Machine-learning estimates for known or invented materials (not first-principles results):

| crystal | method | remark | metal gate effective work function [eV] |
|---|---|---|---|
| Ni3Tc on amorphous ZrO2 | ML-r²SCAN | a learned potential made the glass; this method failed a lab check | 4.39 |
| amorphous silica covered by Zr3Nb | ML-r²SCAN | a learned potential made the glass; this method failed a lab check | 3.68 |
| crystalline Zr3PbN4 on amorphous Al2O3 | ML-r²SCAN | a learned potential made the glass; this method failed a lab check | 3.91 |
| largely disordered Zr3Ni on amorphous HfO2 | ML-r²SCAN | a learned potential made the glass; this method failed a lab check | 3.56 |
| amorphous alumina covered by crystalline NbZrN2 | ML-r²SCAN | a learned potential made the glass; this method failed a lab check | 4.08 |
| amorphous alumina covered by Mo3W | ML-r²SCAN | a learned potential made the glass; this method failed a lab check | 3.97 |
| amorphous alumina covered by Hf3Fe, with 4.5 O/nm² at the interface | ML-r²SCAN | a learned potential made the glass; this method failed a lab check | 3.63 |
| amorphous hafnium oxide covered by crystalline Mo3TaC4 | ML-r²SCAN | a learned potential made the glass; this method failed a lab check | 4.26 |